A fitted model's guesses for known or invented materials:

Ca4Ga3Sn8Pd3 in P4/mmm
functional: ML-r2SCAN
plasma energy ħω_p: 4.1 eV

Ir2ZnSn in Fm-3m
functional: ML-r2SCAN
plasma energy ħω_p: 5.3 eV

monoclinic Ti8Co2Bi in C2/m, #12
functional: ML-r2SCAN
plasma energy ħω_p: 1.5 eV

trigonal Mn3RuGaSb5 in P3m1, #156
functional: ML-r2SCAN
plasma energy ħω_p: 3.2 eV

Ca2Au6Ge in P-3m1
functional: ML-r2SCAN
plasma energy ħω_p: 5.1 eV

La6Ge2SiTe3 in C2/m
functional: ML-r2SCAN+rVV10
plasma energy ħω_p: 1.0 eV

BaNiSi2 in P4mm
functional: ML-r2SCAN
plasma energy ħω_p: 4.1 eV

monoclinic Zr2VSe6 in C2/m, #12
functional: ML-r2SCAN+rVV10
plasma energy ħω_p: 1.5 eV

monoclinic Nd3SmFe2Si4 in C2/c, #15
functional: ML-r2SCAN
plasma energy ħω_p: 1.2 eV

CaY2Mg3 in P4/mmm
functional: ML-r2SCAN
plasma energy ħω_p: 3.3 eV

tetragonal La5Zn4Sn in P4/mmm, #123
functional: ML-r2SCAN
plasma energy ħω_p: 3.2 eV

orthorhombic HfZnGaAl in Pmmm, #47
functional: ML-r2SCAN
plasma energy ħω_p: 6.1 eV

orthorhombic La3CoSi2 in Pnma, #62
functional: ML-r2SCAN
plasma energy ħω_p: 1.2 eV

cubic Ti2NbSn in Fm-3m, #225
functional: ML-r2SCAN
plasma energy ħω_p: 3.5 eV

Ti3NbSn2 in Cmmm
functional: ML-r2SCAN
plasma energy ħω_p: 2.5 eV

tetragonal Th6Mg6AlZn3Ga2 in P-4m2, #115
functional: ML-r2SCAN
plasma energy ħω_p: 2.5 eV